Properties predicted by machine learning for real and hypothetical materials:

According to ML-r2SCAN meta-GGA, trigonal Y<sub>3</sub>ScC<sub>2</sub>Se<sub>2</sub> (space group P3m1) has a hole density of states mass of 0.7 m_e.

At the ML-r2SCAN meta-GGA level, AlSnTaO6 (space group Pnc2) shows a vibrational free energy (1000 K) of -170 meV/atom.

At the ML-r2SCAN meta-GGA level, CuGa5S8 (space group F-43m) shows a largest longitudinal g of 7 mV m/N.

According to ML-r2SCAN meta-GGA, orthorhombic Mg<sub>2</sub>SiO<sub>4</sub> (magnesium orthosilicate) (space group Imma) has a highest phonon frequency of 1015 cm-1.